Within ML-r2SCAN, WY₃O₆Cl₃ (space group P6₃/m) is found to have a static relative permittivity of 16.9.
Within ML-r²SCANh, V₂Cr₂Tl₃KCl₁₀F₂ (space group P1) is found to have a static relative permittivity of 10.7.
Within ML-r²SCAN+rVV10 and HSE06, MoIn₂LiF₆ (space group Fm-3m) is found to have a static relative permittivity of 43.9.
Within ML-r²SCANh, GeMoO₅ (space group Pnma) is found to have a static relative permittivity of 10.6.
Within ML-r2SCAN, AlF₃ (space group I-42d) is found to have a static relative permittivity of 4.42.
Within ML-r2SCAN, NaRb₃B₄O₈ (space group P3c1) is found to have a static relative permittivity of 5.93.
Within ML-r2SCAN, K2SeOF4 (space group Cmcm) is found to have a static relative permittivity of 6.01.
Ti₂Rb₃P₄H₃O₁₇ (space group R3m) was studied in ML-r2SCAN, where its static relative permittivity equals 10.3.